Values estimated by a neural network for materials that may not exist

| formula | space group | system | method | specific surface energy [J/m2] |
|---|---|---|---|---|
| ZnBa$_{2}$Ge$_{2}$ | C2/m | (20-1)-oriented surface | ML-r2SCAN+rVV10 | 0.49 |
| AlInK$_{2}$S$_{4}$ | I-4 | (100)-oriented surface | ML-r2SCAN+rVV10 | 0.53 |
| PrKS$_{2}$ | R-3m | (01-12)-oriented surface | ML-r2SCAN+rVV10 | 0.63 |
| PtNi$_{2}$Ga$_{6}$Hf$_{4}$ | P2/m | (001)-oriented surface | ML-DFT-r2SCAN | 1.69 |
| CsScO$_{4}$C | P-62m | (10-10)-oriented surface | ML-r2SCAN+rVV10 | 0.68 |
| Al$_{11}$O$_{12}$ | C2/m | (11-1)-oriented surface | ML-r2SCAN+U+rVV10 | 1.31 |
| Ce$_{2}$BaO$_{4}$ | Cmcm | (010)-oriented surface | ML-r2SCAN+rVV10 | 0.87 |
| InTiZr$_{6}$ | P4/mmm | (110)-oriented surface | ML-DFT-r2SCAN | 1.70 |
| IrAg$_{2}$Ta$_{4}$Sc$_{2}$La$_{4}$ | P4mm | (117)-oriented surface | ML-DFT-r2SCAN | 1.21 |
| Zn$_{2}$H$_{37}$C$_{22}$N$_{13}$ | C2/m | (20-1)-oriented surface | ML-DFT-r2SCAN | 0.09 |
| AuAcSbH | P3m1 | (11-20)-oriented surface | ML-DFT-r2SCAN | 0.75 |
| Ag5PS4Br2 | Amm2 | (001) surface | ML-DFT-r2SCAN | 0.19 |
| Y2Bi2O7 | P21 | (101) surface | ML-DFT-r2SCAN | 0.75 |
| VCu$_{2}$Cs$_{2}$I$_{6}$ | R-3 | (11-26)-oriented surface | ML-r2SCAN+rVV10 | 0.21 |
| BaAlF$_{5}$ | Pmn2$_{1}$ | (111)-oriented surface | ML-DFT-r2SCAN | 0.57 |
| RaSr3Zn4Ga3Pd | C2 | (11-1) surface | ML-DFT-PBEsol | 0.69 |
| Cu$_{6}$Pt$_{3}$Ge | Cmmm | (010)-oriented surface | ML-r2SCAN+rVV10 | 1.81 |
| Ba2Hf2Ga2Ag2PdS11 | Cm | (010) surface | ML-DFT-r2SCAN | 0.56 |
| Rb2Ca2RuRh4O15 | P4/mmm | (102) surface | ML-DFT-r2SCAN | 0.91 |
| RhFeHf$_{3}$O$_{2}$ | P2/m | (10-1)-oriented surface | ML-DFT-r2SCAN | 1.53 |
| AuPd$_{7}$La$_{2}$P$_{3}$ | I-4m2 | (116)-oriented surface | ML-DFT-r2SCAN | 1.20 |
| Hg$_{4}$Mg$_{2}$Ba$_{3}$Te$_{6}$Se$_{3}$ | P-1 | (001)-oriented surface | ML-r2SCAN+rVV10 | 0.38 |
| Ga$_{8}$Au$_{2}$Ni$_{3}$ | Cmmm | (010)-oriented surface | ML-DFT-r2SCAN | 0.94 |
| EuCsI$_{3}$ | P4/mbm | (210)-oriented surface | ML-r2SCAN+rVV10 | 0.28 |
| BaCa3Zr4Se12 | Pm | (001) surface | ML-DFT-r2SCAN | 0.41 |
| AlGaCuIr | Cmme | (010)-oriented surface | ML-DFT-r2SCAN | 1.62 |
| 1:2 ordered perovskite Nb$_{2}$MgBa$_{3}$O$_{9}$ | - | (01-12)-oriented surface | ML-DFT-r2SCAN | 0.99 |
| V$_{12}$AlAs$_{8}$N$_{3}$ | P4$_{1}$32 | (110)-oriented surface | ML-DFT-r2SCAN | 1.34 |
| AlLa$_{3}$C | P6$_{3}$/mmc | (20-21)-oriented surface | ML-DFT-r2SCAN | 0.82 |
| Dy2NiGe6(1 1 0) surface | Cmce | - | ML-DFT-PBEsol | 1.26 |
| LaGeI | P-3m1 | (21-30) surface | ML-r2SCAN+rVV10 | 0.46 |
| V$_{2}$Ti$_{3}$ZrCa$_{2}$ | Pm-3 | (321)-oriented surface | ML-DFT-r2SCAN | 1.08 |